Surrogate-model predictions

zinc-blende BAs, vacancy-mediated Cu_B (V_B partner), q = +1 by ML-HSE06 → long-range migration barrier 3.16 eV
Ge (Fd-3m), Mn migration by the vacancy mechanism, diamond-cubic, on Ge's site, paired with a vacancy of Ge, charge 0 by estimated r2SCAN → rate-limiting migration barrier 0.88 eV
Y3Al5O12 (Ia-3d), Ta interstitial [+3], garnet by ML-r2SCAN → activation energy for migration 1.29 eV
3C-SiC, N_C bound to a nearest-neighbour C vacancy with charge -1 by estimated r2SCAN → migration barrier 3.83 eV
ZrSiO4, As_O-V_O pair carrying total charge -1, zircon-type by ML-predicted r2SCAN → migration barrier 3.97 eV
AlAs, mobile interstitial P [0], zinc-blende by ML-r2SCAN → migration enthalpy 0.99 eV
In2O3, Cr(i), q = +1, bixbyite by ML-HSE06 → migration barrier 0.8 eV
Si (Fd-3m), interstitial Cl atom in charge state -1, diamond-cubic by ML-r2SCAN → migration barrier 1.16 eV
ZnS, +1 state of Mo interstitial, zinc-blende by ML-r2SCAN → hopping barrier for long-range diffusion 0.95 eV
Al2O3 (C2/m), Fe migration by the interstitial mechanism, θ-phase, charge +2 by surrogate r2SCAN → hopping barrier for long-range diffusion 0.57 eV
TiO2 (I41/amd), Re(i), q = +2, anatase by ML-predicted HSE06 → migration energy 1.76 eV
zinc-blende GaAs, +3 state of interstitial W by ML-r2SCAN → migration barrier 1.61 eV